Estimates, from a fitted model

For each compound: ML-estimated volume per atom V₀ [Å^3]; ML-estimated Vickers hardness H_V [GPa]; ML-estimated Young's modulus [GPa]; ML-estimated melting point [kelvins]
Li2NiAsO4F is 10.6 4.32 116 1381
NbS2.9O0.1 is 19.8 3.29 64 1188
LiAl3P3O12 is 12.9 7.0 84 1329
Rb0.01Cs0.99VBr3 is 31 0.89 22.9 1072
PBiClF3 is 21 1.48 22.4 452
Na8RbB21O36 is 11.2 5.4 63 1020
Cs3RbLi3NiBr9 is 33 0.72 17.3 766
MnCuW2O8 is 11.5 6.6 123 1413
Al3Au6InPrPt is 18.1 4.47 91 1275
PrH4C6N1.4Cl0.6O7 is 12.0 2.35 32.3 656
Ni2H12N5Br3O (P-1, triclinic) is 10.9 1.16 29.7 579
Ag2As8Se3Br2 (Pbcm, orthorhombic) is 25 1.20 31.4 698
SmOF (Fm-3m, cubic) is 14.2 5.9 173 2511
Nd4Ca3O8 (I4/mmm, tetragonal) is 15.5 6.8 149 2252
Sr3BIr2O9 is 12.5 8.3 109 1672
K2MgP2SO10 (P1) is 13.2 3.41 75 1135
MgZn2Dy2O6 is 12.3 8.7 174 1964
MnV2H4S8 is 18.0 2.05 33.7 784
GePb2Br2O3 is 21 1.54 40.5 993
CdSi3Sb is 23 4.36 79 842
FeH4SeCN is 11.4 1.93 27.2 617
Ce3SnSe2N3 is 20 6.1 122 1851
Co5In2 is 13.4 3.46 132 1304
SrGe2O4 is 14.4 6.4 89 1402